BaAgScS3 [P-1, triclinic], Ba on the Ag site, Δμ at the growth limit of lowest defect ΔH_f by ML-r2SCAN with HSE06 band edges (remark: further charges may be stable) => defect formation energy at mid-gap 3.3 eV